Neural-network predictions (not calculations):

Compound, Space group, Case, Method, Remark, Result
"amorphous silicon tantalum oxynitride (Ta/(Si+Ta) = 0.18, N/(N+O) = 0.14)", -, -, an ML model of a learned potential, -, dens. 3.28 g/cm^3
Bi4Sn7InMg6, "C2/m, monoclinic", -, ML-HSE06, -, predicted energy band gap 0.00 eV
Ba3Si2As4, "C2/c, monoclinic", -, ML-r²SCAN+rVV10, -, predicted energy band gap 0.96 eV
CoFe6In2Zn3, "P4/mmm, tetragonal", -, ML-HSEsol, -, E_f 0.06 eV atom⁻¹
TiAl(101) on LiF(110) (rock salt structure), -, -, ML-r²SCAN+rVV10 with HSE06 band edges, -, n-type SBH 4.95 eV
Al7Ti7MgLi2As16, "R-3m, rhombohedral", -, ML-r²SCAN, -, bulk modulus B 81 GPa
amorphous Ge62Te22S16, -, -, ML-r²SCAN with HSE06's shift, a learned potential made the glass; this method failed a lab check, predicted Tauc gap 0.37 eV
"amorphous hafnium silicon zirconium oxynitride (Si/(Hf+Si+Zr) = 0.26, Zr/(Hf+Si+Zr) = 0.22, N/(N+O) = 0.23)", -, -, ML-r²SCAN+rVV10, a learned potential made the glass, dens. 7.05 g/cm^3
Rh(111) coating on matlockite-type LaOBr(001), -, -, ML-r²SCAN+rVV10 with HSE06 band edges, -, n-type SBH 1.69 eV
Ta2Co on Si(111), -, -, ML-r²SCAN with HSE06 band edges, this method failed a lab check, n-type SBH 0.52 eV
Pd10Th2La7Li2, "P31m, trigonal", -, ML-r²SCAN, -, bulk modulus B 68 GPa
Rb2Hg2PdS4, P2, -, ML-GW (G0W0 from r²SCAN), -, predicted energy band gap 2.54 eV
"a-Se-Si (30 at.% Si, balance Se)", -, -, ML-r²SCAN+D3, a learned potential made the glass, predicted electronic gap not counting tail states 2.34 eV
CrB-type NiB(010)/orthorhombic NdGaO3(001), -, -, ML-r²SCAN+rVV10 with HSE06 band edges, this method failed a lab check; 4f levels left out, n-type SBH 2.43 eV
(211)-oriented RbCsS surface, "Pnma, orthorhombic", from the bulk band edges, ML-HSE06, -, ionization potential (IP) 3.46 eV
Ga2O3, "Pbcn, orthorhombic", "point defect H_O, at the chemical potential limit most favorable to the defect", ML-r²SCAN with HSE06 band edges, further charges may be stable, formation energy for E_F in the middle of the band gap 0.28 eV